Estimates from a network trained on simulations for possibly hypothetical materials.

ML-r²SCAN with HSE06 band edges run on CsScMo2O8 (P-3m1, #164), native scandium interstitial, in the growth regime where the defect forms most readily (remark: further charges may be stable) finished: formation energy with Fermi level in mid gap = 0.82 eV
an ML model of the study of a defect (r²SCAN, against HSE06's band edges, with one trapped carrier's self-interaction removed) run on Ca2Zr3O8 (C2/m, #12), sodium interstitial (remark: further charges may be stable) finished: defect's formation energy in mid-gap, under the growth that favours it = -1.02 eV
ML-r²SCAN with HSE06 band edges run on ordered W0.5Mo0.5O3 (Amm2, #38), tungsten-site vanadium, in the growth regime where the defect forms most readily (remark: further charges may be stable) finished: formation energy with Fermi level in mid gap = 1.38 eV
ML-r²SCAN with HSE06 band edges run on Na2PtSe2 (Cmc21, #36), sodium-site magnesium, in the growth regime where the defect forms most readily (remark: further charges may be stable) finished: formation energy with Fermi level in mid gap = 1.07 eV
ML-r²SCAN with HSE06 band edges run on wurtzite-derived CdGeN2, nickel interstitial, in the growth regime where the defect forms most readily (remark: further charges may be stable) finished: formation energy with Fermi level in mid gap = 2.84 eV
ML-r²SCAN+rVV10 with HSE06 band edges run on LiInSb4 (Pnma), interstitial Li, in the growth that favours it most (remark: further charges may be stable) finished: formation energy with Fermi level in mid gap = 0.48 eV
ML-r²SCAN with HSE06 band edges run on Y6TeO12 (R-3, #148), oxygen vacancy defect, in the growth regime where the defect forms most readily (remark: further charges may be stable) finished: formation energy with Fermi level in mid gap = 1.71 eV
ML-r²SCAN+rVV10 with HSE06 band edges run on ordered Sb2Te1.5S1.5 (R3m, #160), tellurium vacancy defect, in the growth regime where the defect forms most readily (remark: further charges may be stable) finished: formation energy with Fermi level in mid gap = 0.82 eV